Machine-learning estimates, not calculations

YbHg(100) on Zr3GeO8(001) by ML-r2SCAN+rVV10 (remark: this method failed a lab check: work of separation) => work of separation per unit area 3.39 J m⁻²